These calculated values have been blurred a little, so none is exact

compound & symmetry & system & theory & remark & result \\
\hline
HfZrO4 & Pc & Ti on Hf's site, an ordered alloy & approximate HSE & the host may rearrange around Ti_Hf(+2) & double donor level (+2/+1) below E$_c$ 4.78 eV \\
wurtzite GaN & P63mc & Be on Ga's site next to Mn on Ga's site & approximate HSE & - & donor level (+1/0) below E$_c$ 2.32 eV \\
4H-SiC & P63mc & Al on Si's site next to Al on Si's site & approximate HSE & - & double acceptor level (-1/-2) below E$_c$ 2.6 eV \\
GaAs & - & oxygen–selenium defect pair (O$_{As}$–Se$_{As}$) & approximate HSE & the host may rearrange around O_As–Se_As(0) & transition level (+2/0) below E$_c$ 0.43 eV \\